Estimates for ideal, clean interfaces

formula  method  remark  work of separation [J/m²]
cubic barium oxide (100) grown on cubic sodium fluoride (100)  estimated r²SCAN+rVV10  -  0.35
monoclinic Pt3Si(11-1) grown on orthorhombic barium metasilicate (001)  estimated r²SCAN+rVV10  this method failed a lab check: work of separation  1.35